formula & space group & functional & interband ε$_{2}$ at 2 eV \\
\hline
Ca$_{4}$Mg$_{3}$Au & R-3m & ML-r2SCAN meta-GGA & 8.7 \\
ScGaAl & P6$_{3}$/mmc & ML-r2SCAN meta-GGA & 19.7 \\
Fe$_{8}$Co$_{8}$Ge$_{7}$AsW$_{8}$ & Pmmm & ML-r2SCAN meta-GGA & 28.6 \\
Y$_{4}$VGeN$_{2}$ & P-6m2 & ML-r2SCAN meta-GGA & 13.7 \\
Re$_{2}$OsIr & P-6m2 & ML-r2SCAN meta-GGA & 20.0 \\
Ba4Zr2Ag4Sn3Pd5 & R-3m & ML-r2SCAN meta-GGA & 15.3 \\
HfTa$_{4}$Ru & P4mm & ML-r2SCAN meta-GGA & 23.4 \\
Hf$_{3}$CuAs$_{3}$ & C2/m & ML-r2SCAN meta-GGA & 17.2 \\